Surrogate-model predictions

## NbTe2(10-1)/Co2Si(001)
estimated r²SCAN+rVV10 results
interface separation energy: 1.6 J m⁻²